Properties predicted by machine learning (not simulated directly):

Al₀.₀₆₂₅Ga₀.₉₃₇₅As₀.₁₂₅Sb₀.₈₇₅/InₓGa₁₋ₓAs (x = 0.9375) heterojunction grown on GaSb(001) by ML-HSE06 + spin-orbit coupling (remark: this method failed a lab check) → electron barrier from the first layer into the second -0.77 eV
glassy Ge₁₃S₄Se₄₁Te₄₂ by ML-r²SCAN (remark: a learned potential made the glass) → static dielectric constant 17.8